Machine-learning estimates, not calculations

Within ML-estimated HSE06, a nearest-neighbor pair of silicon in place of one hafnium atom and carbon at a hafnium site in monoclinic HfO2 is found to have a complex binding energy, C_Hf(+3) + Si_Hf(+1) → C_Hf–Si_Hf(+4) of 0.92 eV.
Within surrogate HSE06, rhenium on the aluminum site paired with an extra, interstitial oxygen atom in alpha-Al2O3 is found to have a binding energy in the neutral charge state of 2.57 eV.